Provenance: each value below was estimated by a machine-learned model emulating the named method, and none was calculated or measured. Some random noise has been added.

Estimated HSE06 puts the association energy (energy released on pairing) for neutral defects for Mg on Ge's site next to interstitial Fe in zinc-blende SiGe (F-43m, an ordered alloy) at 1.9 eV.
Note that the estimated r²SCAN work of separation (relaxed, with the impurity staying on whichever surface gives the lower energy) for the Au(111)/ReO3(110) (rhenium trioxide type) interface after the addition of 6.3 atoms of fluorine per square nanometre (remark: not checked against measurements) is 0.05 J/m2.
For a single hydrogen interstitial at the plane of contact between V2B3 and Si(100) (remark: an idealized interface), the best-site segregation energy expected from estimated r²SCAN is about -1.0 eV.
According to estimated HSE06, the binding energy (positive if they attract) (between neutral defects) for a Fe–Br defect pair (Fe_Sn–Br_O) in rutile SnO₂ (P4₂/mnm, tetragonal) equals about 3.31 eV.
For a system consisting of Li on Ge's site next to interstitial Ni in diamond-cubic Ge (Fd-3m), the estimated HSE06 complex binding energy (neutral defects, positive means attraction) is 2.6 eV.
Result for a cobalt–nitrogen defect pair (Co$_\text{i}$–N$_\text{i}$) in anatase (TiO$_2$), estimated HSE06 level, association energy for neutral defects (positive if bound): 3.5 eV.
The relaxed work of separation (cost per unit area of detaching the film, with the impurity on the more favourable face) that estimated r2SCAN+rVV10 assigns to the AgMg(110)/In2O3(110) (bixbyite structure) stack with 3.4 sulfur atoms per square nanometre between the layers (remark: this method failed a lab check: a work of adhesion's change between two substrates) is 1.65 J/m2.
If estimated r²SCAN is used for a single titanium interstitial where Cr3Si meets Si(110) (remark: an idealized interface), the resulting dopant segregation energy (positive if the dopant prefers the semiconductor interior to every interface site) is -2.6 eV.
We consider the TiN(001)-on-YF3(010) (β-YF3 type) interface carrying 9.9 atoms of hydrogen per square nanometre (remark: this method failed a lab check: a work of adhesion's change between two substrates), for which the estimated r2SCAN+rVV10 relaxed separation work (lower of the values for leaving the impurity on the film or on the substrate) is 0.74 J/m2.
The estimated r2SCAN+rVV10 result for the interfacial work of separation of Os(0001)/YF3(001) (β-YF3 type) with oxygen at 9.2 atoms per nm² between film and substrate (remark: this method failed a lab check: a work of adhesion's change between two substrates) is 0.5 J/m2.
For the Eb (neutral pair from neutral constituents, energy cost of separating the pair) of a substitutional antimony impurity at the fluorine site adjacent to the chlorine interstitial (Sb_F–Cl_i) in cubic CaF2 (Fm-3m), estimated HSE06 yields 3.5 eV.
The total complex binding energy (summed formation energies of the neutral constituents minus that of the neutral cluster) for a monovacancy with two Mg and two Sn substituted in its first shell in diamond cubic Si, according to estimated HSE06, is about 5.35 eV.
Going by estimated r²SCAN, the solute segregation energy (energy with the dopant at its preferred interface site less that with it in the semiconductor) for the Ti0.8Si0.2O2/SiGe(100) heterointerface hosting the B_i defect (remark: an idealized interface; a learned potential made the glass) should be about -4.0 eV.
For Cr(110) on N-ended Ti3AlN(001) (antiperovskite type) with oxygen at an areal density of 9.9 nm^-2 between them (remark: this method has passed no lab check, and failed one on pairs that react), the estimated r2SCAN+rVV10 relaxed work of adhesion is 2.2 J/m2.
When the interface between Au(111) and KCl(001) (rock salt type) containing boron at 13.7 atoms per nm² (remark: not checked against measurements) is treated with estimated r²SCAN, the relaxed work of adhesion is 0.1 J/m2.
For the bulk-to-interface transfer energy (dopant energy at the best interface site minus that in the semiconductor) for gallium substituting for Ge at the interface of Ge(110) with an overlayer of Ni2Si (Co2Si type) (remark: an idealized interface), the estimated r²SCAN value is about -0.3 eV.
The binding energy Eb for neutral pair from neutral constituents (positive = bound) that estimated HSE06 assigns to the Cl–Pt complex (Cl_N–Pt_Al) in 2H-aluminum nitride is 2.5 eV.
For an overlayer of W(110) on MoSi2(101) (molybdenum disilicide type) with a sheet density of 4.3e14 sulfur atoms per cm² at the buried interface (remark: not checked against measurements), the estimated r²SCAN work of separation is 2.0 J/m2.
